Rough figures, taken from calculations and perturbed at random

crystal; space group; case; functional; remark; binding energy (attraction positive) for N_O(0) + v_O(0) → N_O–v_O(0) [eV]
α-quartz SiO2; P3221; one N atom in place of a host O atom directly beside the O vacancy; approximate HSE06; N_O–v_O(0) has rearranged away from the named sites; 1.76